compound; theory; unrelaxed interfacial cleavage energy [J/m²]
monolayer Sb2Te3 on HfN(100); ML-r2SCAN+rVV10; 1.6
1L MoS2/Ti2CCl2; ML-r2SCAN+rVV10; 0.3